Q: What does ML-r2SCAN+rVV10 give for amorphous Te0.22Se0.78 (remark: a learned potential made the glass)?
A: The modulus of elasticity in tension is 13.8 GPa.

Q: What does ML-DFT-r2SCAN give for amorphous Co0.77Zr0.23 (remark: a learned potential made the glass; the modulus is about 15% above a fully relaxed glass's)?
A: The modulus of elasticity in tension is 132 GPa.

Q: What does ML-DFT-r2SCAN give for PbSe2 (P-3m1)?
A: The formation energy is -0.17 eV per atom.

Q: What does ML-r2SCAN+rVV10 with HSE06 band edges give for a fluorine substitutional on tellurium in Cu2MgSiTe4 (I-42m, no. 121) (under the most favorable growth conditions for the defect) (remark: further charges may be stable)?
A: The defect formation energy at mid-gap is 2.50 eV.

Q: What does ML-DFT-HSE06 give for N on O's site in MnPo7O16 (C2) (remark: further charges may be stable)?
A: The (-/0) thermodynamic transition level above the valence band edge is 1.16 eV.

Task: estimate the ML-DFT-r2SCAN result for the (201) face of Ta4SiN (C2/m, no. 12).
Answer: r²SCAN adsorption energy of H -1.06 eV

Q: What does ML-DFT-r2SCAN give for the (10-11) face of Ti2RhGe3 (P6/mmm, no. 191)?
A: The workfunction is 4.32 eV.

Task: estimate the ML-r2SCAN+rVV10 result for Ni (111) on top of KBr (110) (rock salt structure) (remark: this method failed a lab check).
Answer: work of separation 0.56 J/m2

Q: What does ML-DFT-HSE06 give for Li5CaErMo3O14 (Pc)?
A: The optical permittivity ε_opt is 3.23.

Task: estimate the ML model of a dielectric-dependent hybrid + spin-orbit coupling result for the YInO3/SrZrO3 heterojunction on a (001) GdScO3 substrate (remark: this method failed a lab check).
Answer: conduction-band offset (SrZrO3 minus YInO3) 0.27 eV

Q: What does an ML model of a learned potential give for amorphous SiMgOxNy (Si:Mg = 58:42, O:N = 76:24)?
A: The mass per unit volume is 2.71 g cm⁻³.

Task: estimate the ML-r2SCAN+rVV10 result for F-43m AgI(111)A on R-3m SrCeN2(10-14) (remark: this method failed a lab check).
Answer: work of separation 0.80 J/m2

Task: estimate the ML-RPBE result for the (10-1) face of Zr4Si4NiIr (Pm, no. 6).
Answer: *OH adsorption energy ΔE from RPBE -1.44 eV

Q: What does ML-DFT-r2SCAN give for LiP7 (I41/acd, no. 142)?
A: The predicted Eg is 1.89 eV.

Task: estimate the ML-DFT-r2SCAN result for the largely disordered CdZr/amorphous HfO2 interface (remark: a learned potential made the glass; this method failed a lab check).
Answer: effective workfunction Φ_eff 3.55 eV

Task: estimate the ML-DFT-r2SCAN result for Cs2CdO2 (Pbcn).
Answer: optical permittivity ε_opt 3.74

Q: What does ML-DFT-r2SCAN give for Sc2Ru2Sn2N (C2/m, no. 12)?
A: The predicted Eg is 0.00 eV.

Task: estimate the ML-r2SCAN+rVV10 result for (NH4)2Se5 (P21/c, no. 14).
Answer: modulus of rigidity 8.1 GPa

Task: estimate the ML-DFT-r2SCAN result for Li5Si15B3Au2O40 (P4/mmm, no. 123) (at T = 300 K).
Answer: isotopically pure lattice thermal conductivity 2.41 W/m-K

Task: estimate the ML-r2SCAN with hybrid band edges result for a film of amorphous Ta0.9Lu0.1O2.4 on WSe2 monolayer (remark: a learned potential made the glass; this method failed a lab check).
Answer: conduction band offset (Ta0.9Lu0.1O2.4 relative to WSe2) 0.37 eV

Q: What does ML-r2SCAN+rVV10 give for Rh(111) on B-ended NbB2(0001) (aluminium diboride structure) (remark: this method failed a lab check)?
A: The work of separation is 4.72 J/m2.

Q: What does an ML model of a dielectric-dependent hybrid + spin-orbit coupling give for β-Al1.25Ga0.75O3/β-Al1.5Ga0.5O3 on β-Al0.5Ga1.5O3(010) (remark: this method failed a lab check)?
A: The conduction-band offset (β-Al1.5Ga0.5O3 minus β-Al1.25Ga0.75O3) is 0.18 eV.

Q: What does ML-DFT-r2SCAN give for amorphous Hf38Mg31Co22Ti9 oxide (remark: a learned potential made the glass)?
A: The dielectric constant κ (static) is 16.6.

Q: What does ML-DFT-r2SCAN give for the Pt3Ba/amorphous SiO2 interface (remark: a learned potential made the glass)?
A: The work of separation with slabs frozen at the interface geometry is 1.09 J/m2.